Tm2MnGe4O12 (Cmme, #67)
functional: ML-r2SCAN+U
remark: without LO-TO splitting
highest-frequency Γ mode without LO–TO splitting: 894 cm⁻¹

Ti3In on amorphous HfO2
functional: ML-r2SCAN
remark: a learned potential made the glass; this method failed a lab check
effective work function of the metal on the dielectric: 3.61 eV

germania (I-42d, #122), N substitutional on O (N(O))
functional: ML-r2SCAN with HSE06 band edges
remark: further charges may be stable
E(−1/0) - E_VBM: 3.64 eV

In0.4375Al0.4375Ga0.125As/AlGaAs (Al fraction 0.3125) heterojunction, (001) orientation, at the in-plane lattice constant of Si0.5625Ge0.4375
functional: ML-HSE06+SOC
remark: this method failed a lab check
Ec(Al0.3125Ga0.6875As) - Ec(In0.4375Al0.4375Ga0.125As): 0.19 eV

Na3OCl(100)/ZnO(0001)A
functional: ML-r2SCAN+rVV10
remark: this method failed a lab check
separation work: 1.95 J/m^2

Ta0.73Ba0.27O2.095 glass
functional: ML-r2SCAN+rVV10
remark: a learned potential made the glass
density ρ: 7.10 g/cm³

MgTa2Ir3Sb3 (Cc), C on Sb's site
functional: ML-HSE06
remark: further charges may be stable
E(−1/0) - E_VBM: 0.55 eV

CaCu5Ga2 (1 0 3) (Immm, #71)
functional: ML-r2SCAN
E_vac − EF: 3.96 eV

Ba2SnSeZr6 (R-3m, #166)
functional: ML-r2SCAN
formation enthalpy: -0.43 eV/atom

SrMnSi3 (Immm)
functional: ML-r2SCAN
resistivity ρ at 300 K: 77 μΩ cm

Hg5In2S8 (I-4m2, #119)
functional: ML-r2SCAN
modulus of rigidity (G): 15.0 GPa

LaSmO3 (P21, #4)
functional: ML-HSE06
electronic dielectric constant: 3.85

Ca6ZnGa3 (P21/m, #11)
functional: ML-r2SCAN
modulus of rigidity (G): 20.2 GPa

AlSiOxNy glass (Al:Si = 61:39, O:N = 66:34)
functional: ML-r2SCAN
remark: a learned potential made the glass
E_form: -2.33 eV/atom

Cr3Ag on amorphous SiO2
functional: ML-r2SCAN
remark: a learned potential made the glass; this method failed a lab check
effective work function of the metal on the dielectric: 3.90 eV

Rb2PtO2 (0 1 1) (Immm, #71), from the bulk band edges
functional: ML-HSE06
E_vac − E_VBM: 2.25 eV